A fitted model's guesses for possibly hypothetical materials (not first-principles results):

Calculations on a (001) slab of indium gallium oxide InGaO₃ (Pnma) (from the bulk band edges) with ML-hybrid DFT (HSE06) yield an ionisation energy of 7.6 eV.

Calculations on N on S's site in BaPd2S4 (P21/m) with ML-r²SCAN with HSE06 band edges (remark: further charges may be stable) yield an E(0/1−) - E_VBM of 1.7 eV.

With ML-r²SCAN+rVV10, we obtain for melt-quenched amorphous Zr-Ti-Si-O (cation ratio Zr:Ti:Si = 38:31:31) (remark: a learned potential made the glass) an energy of formation from the elements of -3.3 eV atom⁻¹.

With ML-DFT (r2SCAN), we obtain for melt-quenched amorphous IGTO (Sn:Ga:In = 59:32:9) (remark: a learned potential made the glass) a DC dielectric constant of 14.

With ML-DFT (r2SCAN), we obtain for amorphous SiO2/HfO2 with an oxide layer of 50% Na and 50% Sr (remark: a learned potential made the glass; this method failed a lab check; the HfO2 is largely crystalline) a ΔV_T of -1.42 V.

With ML-r²SCAN+rVV10, we obtain for cubic sodium chloride (100) on orthorhombic Sr₃As₄(010), lattice match 2 (remark: this method failed a lab check) an interfacial work of separation of 0.4 J m-2.

Calculations on a neutral Se vacancy in BiGaSe3 (Ama2) (Se-rich) with ML-r²SCAN+rVV10 yield a ΔE_f of 2.0 eV.

With ML-r²SCAN with HSE06 band edges, we obtain for the TaPt₃–3C-SiC(110) interface (remark: this method failed a lab check) an n-type barrier height of 0.7 eV.